Values estimated by a neural network for possibly hypothetical materials:

According to ML-r2SCAN, monoclinic Eu2Sb2O7I2 in C2/m has a density of 6.60 g/cm³.